Estimates, from a fitted model

# ML-estimated band gap [electron volts]; ML-estimated highest zone-centre phonon frequency [cm^-1]
TlCrP₂S₇: 1.49 640
CrBi1.8Gd0.2I2O11: 2.51 890
V₂Bi₃.₉₂Ir₀.₀₈O₁₁: 2.02 900
La₂SeBr₂O₁₁: 4.81 880
BaNdAuO₃: 3.05 600
Rb₂RuCl₆: 1.71 350
La₃PrSe₆: 1.51 210
monoclinic La₄Te₄Ge [C2/m, #12]: 0.38 180